Neural-network predictions for materials that may not exist (not first-principles results)

amorphous Zr76Ti24 oxide | ML-r2SCAN+rVV10 (remark: a learned potential made the glass) | energy of formation from the elements: -3.59 eV/atom
a-Ge₀.₂₂Sb₀.₀₈P₀.₇ | ML-r2SCAN+rVV10 (remark: a learned potential made the glass) | energy of formation from the elements: 0.07 eV/atom
a-CaSiYOxNy (Ca:Si:Y = 44:35:21, O:N = 53:47) | ML-r2SCAN+rVV10 (remark: a learned potential made the glass) | energy of formation from the elements: -2.41 eV/atom
a-W₀.₇₄Ti₀.₂₆O₂.₇₄ | ML-r2SCAN+rVV10 (remark: a learned potential made the glass) | energy of formation from the elements: -2.45 eV/atom
a-Sn₀.₆₂Al₀.₂₆In₀.₁₂O₁.₈₁ | ML-r2SCAN+rVV10 (remark: a learned potential made the glass) | energy of formation from the elements: -2.08 eV/atom
amorphous Ge46Ti37Ta17 oxide | ML-r2SCAN+rVV10 (remark: a learned potential made the glass) | energy of formation from the elements: -2.51 eV/atom
a-SiCaBOxNy (Si:Ca:B = 62:30:8, O:N = 72:28) | ML-r2SCAN+rVV10 (remark: a learned potential made the glass) | energy of formation from the elements: -2.52 eV/atom
amorphous Si51Zn49 oxide | ML-r2SCAN+rVV10 (remark: a learned potential made the glass) | energy of formation from the elements: -2.41 eV/atom